single-layer Sb2Te3 supported on TiTe2 by ML-r2SCAN+rVV10 -> unrelaxed work of adhesion 0.26 J/m²
Dy5Hg2Sn(101) slab in I4/mcm by ML-r2SCAN meta-GGA -> γ_surf 1.13 J/m²